Machine-learning estimates for known or invented materials:

Calculations on the (112) face of BeInAgHgSe3S in I-4, #82 with ML-r2SCAN meta-GGA yield a surface energy per unit area of 0.42 J m-2.